La3CuSbSe7 in P63, copper monovacancy
functional: ML-r2SCAN+rVV10 with HSE06 band edges
remark: further charges may be stable
trap level Et − Ev (0/-): 0.11 eV

Ga12As79S9 glass
functional: ML-r2SCAN+D3
remark: a learned potential made the glass
estimated energy gap excluding band tails: 1.41 eV